All results below come from a machine-learned surrogate that estimates what the named method would give; none is a calculation or measurement. Some random noise has been added.

For substitutional Re on the Sr site and one Ca atom in place of a host Ti atom side by side in tetragonal SrTiO3 (remark: all defects neutral), the pairwise binding energy at the surrogate HSE06 level of theory is 3.8 eV.
Surrogate HSE06 predicts the neutral-pair binding energy for the V_La defect as a nearest neighbour of the Pd_Al substitutional defect in LaAlO3 to be 0.63 eV.
If you need the neutral complex binding energy for substitutional S on the Ge site and Be on the Si sublattice side by side in SiGe, ordered as zinc blende (the real alloy is random), surrogate HSE06 gives 2.60 eV.
If you need the segregation energy (final minus initial energy as the dopant leaves the semiconductor interior for the best interface site) for the Ga_Si substitutional defect located at the SiGe(001)/Pt boundary (remark: an idealized interface), surrogate r2SCAN gives -0.2 eV.
